Estimates, from a fitted model

Each compound, then its ML-estimated out-of-plane lattice constant [Å]
hexagonal Eu$_{3.91}$Sc$_{0.09}$Br$_6$O (space group P6$_3$mc, no. 186) | 7.16
rhombohedral As$_3$LiO$_{12}$Zr$_2$ (space group R$\bar{3}$c, no. 167) | 14.85
Co3Sn2S1.72Se0.28 (space group R-3m) | 15.48
rhombohedral CuF$_6$Pd (space group R$\bar{3}$, no. 148) | 13.74
tetragonal Al$_4$Cl$_2$O$_7$ (space group I4$_1$cd, no. 110) | 10.43
hexagonal Mg$_3$O$_9$Ru$_2$Sm (space group P6$_3$/mmc, no. 194) | 11.84
tetragonal Co$_4$Gd$_8$O$_{21}$Zn$_5$ (space group I4/m, no. 87) | 7.68
hexagonal GdNi$_4$Ga$_{0.85}$Te$_{0.15}$ (space group P6/mmm, no. 191) | 5.83
Nb0.91Mo0.09B2 (space group P6/mmm) | 3.845
Hf0.08Mn0.92Ag0.95Sb (space group I-4c2) | 8.04
La0.94Ca0.06 (space group P63/mmc) | 13.45
tetragonal FGdPZn (space group P4/nmm, no. 129) | 11.37
tetragonal CeGa$_{0.3}$Cu$_2$Si$_{1.7}$ (space group I4/mmm, no. 139) | 10.55
HfLaGe (space group P-62m) | 7.78
tetragonal Cl$_4$PdRb$_2$ (space group P4/mmm, no. 123) | 4.211
hexagonal RbTe$_3$V (space group P6$_3$/mmc, no. 194) | 9.40
tetragonal CuEuFSb (space group P4/nmm, no. 129) | 9.38
hexagonal AlInO$_5$Sr$_2$ (space group P6$_3$/mmc, no. 194) | 15.93
tetragonal AlBaFeO$_4$ (space group I4/mmm, no. 139) | 9.23
tetragonal Bi$_3$Sn$_5$ (space group I4/mcm, no. 140) | 7.93
tetragonal AuCaSb$_2$ (space group P4/nmm, no. 129) | 11.43
Cr0.55Pt0.45Te2 (space group P-3m1) | 7.58
tetragonal BaCo$_{1.7233}$Fe$_{0.0907}$Pd$_{0.056}$Ge$_2$ (space group I4/mmm, no. 139) | 13.11
ErGe2K3O7 (space group P63/mcm) | 12.48
tetragonal Ca$_{0.93}$Sr$_{0.07}$MoO$_4$ (space group I4$_1$/a, no. 88) | 11.72
trigonal CrF$_6$FeK (space group P$\bar{3}$1c, no. 163) | 8.13
rhombohedral C$_3$LiMnN$_3$ (space group R$\bar{3}$, no. 148) | 9.85
hexagonal HoO$_3$Zn (space group P6$_3$cm, no. 185) | 13.90
rhombohedral Ba$_3$Fe$_2$H$_6$O$_{18}$P$_6$ (space group R$\bar{3}$, no. 148) | 13.17
trigonal O$_{11}$Sr$_3$Ta$_6$ (space group P$\bar{3}$m1, no. 164) | 9.35
tetragonal BaPPt$_3$ (space group P4/nmm, no. 129) | 6.71